README: all listed values are machine-learned estimates of what the stated method would give and should not be cited as calculations or measurements. Some random noise has been added.

The ML-r2SCAN+rVV10 prediction for the relaxed separation energy per unit area of VC(110) (rock salt structure) covered first with Cr at 5.5 atoms per nm² and then with RuAl(110) (remark: this method has passed no lab check, and failed one on pairs that react) is about 4.0 J/m².
Q: What is the ML-HSE06 pair binding energy for a single Sr atom replacing Ge paired with one Fe atom in place of a host Si atom at nearest-neighbour distance in SiGe, ordered as zinc blende (the real alloy is random) (remark: all defects neutral)? A: about 1.91 eV.
With ML-r2SCAN, the segregation energy per dopant atom for Al at an interstitial site in the interfacial region of Y5Ge3/Si(001) (remark: an idealized interface) is -2.06 eV.
According to ML-HSE06, the defect-pair binding energy (all species neutral, positive for attraction) for a single O vacancy and the Nb interstitial on neighbouring sites in SnO2 (P42/mnm) equals about 1.3 eV.
Entry for Mo(110) on tetragonal zirconia-type ZrO2(101) with Cl at a coverage of 0.70 ML trapped beneath the film (remark: this method failed a lab check: a work of adhesion's change between two substrates): ML-r2SCAN+rVV10 work of separation = 0.42 J/m2.
Turning to a defect pair in InGaAs2 (P-4m2) with substitutional F on the As site next to the S_i defect, the ML-HSE06 pair dissociation energy (energy needed to split the neutral pair into isolated neutral defects) amounts to 3.10 eV.
The ML-r2SCAN+rVV10 prediction for the relaxed work of adhesion of Tl(0001) deposited over an amount of F equivalent to 1.23 ML on Fe2P-type Pd2Si(0001) (remark: this method has passed no lab check, and failed one on pairs that react) is 0.8 J/m2.
Property: dopant segregation energy (best interface site relative to the semiconductor interior, negative if the interface is preferred); system: the VGe2/Ge(110) interface with the Fe interstitial (remark: an idealized interface); ML-r2SCAN value: -3.1 eV.
The neutral binding energy (referenced to the two isolated neutral defects, positive if pairing is favoured) for an extra Li atom between lattice sites next to the Al_Sn substitutional defect in rutile SnO2, according to ML-HSE06, is about 3.1 eV.
